Estimates, from a fitted model

Property summary for Eu0.99Ca0.01Cu1.75P2: ML-estimated bulk modulus B, 69 gigapascals.
Answer: the room-temperature ML-estimated volume modulus of Fe3NiSb2O9 is 192 GPa.
TeClO sample notes — ML-estimated bulk modulus should be 34.5 gigapascals.
The ML-estimated volume modulus characteristic of Hf(CrO4)2 is 59 GPa.
Sr2CoO2Ca2Se2 (I4/mmm)    ML-estimated bulk modulus    44.4 GPa
Moreover, CaWO3 has an ML-estimated bulk modulus of 174 GPa.
The ML-estimated modulus of compression associated with Ho6MnCoO12 is 140 gigapascals.